Neural-network predictions for materials that may not exist (not calculations):

[ML-DFT (r2SCAN)] Ga2Ir3Zn (P4/mmm): formation energy = -0.41 eV atom⁻¹